All values below are estimates from a machine-learned model of what the named method would give, not calculations or measurements. Some random noise has been added.

Result for substitutional Ga on the Si site at the buried interface of La2Ni3 (relaxed from COD 1540869)-covered Si(110) (remark: an idealized interface), ML-predicted r2SCAN level, segregation energy: about -1.20 eV.
Evaluating the dopant segregation energy (best interface site relative to the semiconductor interior, negative if the interface is preferred) for Co at an interstitial site at the interface that Si(001) forms with Nb (remark: an idealized interface) with ML-predicted r2SCAN gives -2.8 eV.
The ML-predicted r2SCAN result for the segregation energy (best interface site versus semiconductor bulk, negative values favour pile-up) of interstitial Sc located at the Si(001)/ZrRh3 boundary (remark: an idealized interface) is about -3.2 eV.
For substitutional Te on the Si site at the junction of WSi2 and Si(001) (remark: an idealized interface), ML-predicted r2SCAN gives the segregation energy (negative when the best interface site is more stable than a site inside the semiconductor) as -1.8 eV.
Result for As on the Si sublattice at the interface that Si(111) forms with Pd (remark: an idealized interface), ML-predicted r2SCAN level, interface segregation energy (lowest-energy interface site minus semiconductor bulk site): about -0.73 eV.
At the ML-predicted r2SCAN level, the segregation energy per atom (most stable interface position minus a position inside the semiconductor) for an interstitial Ag atom at the junction of RhIn and Si(001) (remark: an idealized interface) is about -2.3 eV.
ML-predicted r2SCAN puts the segregation energy (dopant energy at the best interface site minus that inside the semiconductor) for a single W interstitial at the plane of contact between Ga and Si(111) (remark: an idealized interface) at -2.2 eV.
Density functional theory with ML-predicted r2SCAN puts the dopant segregation energy for the B-on-Si substitution at the interface of BaSi6 on Si(001) (remark: an idealized interface) at about -0.37 eV.
The short answer is that the ML-predicted r2SCAN dopant segregation energy (best interface site relative to the semiconductor interior, negative if the interface is preferred) for the Te-on-Si substitution at the interface between V3Si and Si(110) (remark: an idealized interface) is -2.3 eV.
In ML-predicted r2SCAN, the interface segregation energy associated with Hf at an interstitial site at the junction of Pd (fcc) and Si(111) (remark: an idealized interface) is about -2.16 eV.
